Predictions of a model fitted to DFT for real and hypothetical materials (not simulated directly).

According to ML-DFT-r2SCAN, Nb in hcp Co at 800 K has a free energy of segregation to grain boundaries of -0.48 eV.
At the ML-r2SCAN+rVV10 level, bilayer WAg2Te4 (remark: this method failed a lab check) shows a work of separation of 0.322 J/m².
According to ML-r2SCAN+D3, amorphous As33Ge18Si9Te34Se6 (remark: a learned potential made the glass) has an estimated gap without tail states of 1.16 eV.
At the ML-DFT-PBEsol level, the (11-23) surface of Sr2Cu2Al (R-3m) shows a surface energy of 0.66 J/m2.
At the ML model of the study of adsorption in HSE06 (starting from r2SCAN's structures) level, a (101) slab of RbTa3Si6N12 (Imm2, #44) shows an adsorption energy of O by HSE06 of -0.45 eV.
According to ML-r2SCAN+U, CaCoP2O7 (P-1, #2) (remark: without LO-TO splitting) has a highest zone-center phonon of 1189 cm-1.
At the ML-r2SCAN+rVV10 level, a (0001) slab of Mg3Si6As8 (R-3m, #166) shows an ionization potential of 5.05 eV.
At the ML-r2SCAN+rVV10 level, Cs4K4In2I5Br5 (I4, #79) shows an electron effective mass of 0.76 m_e.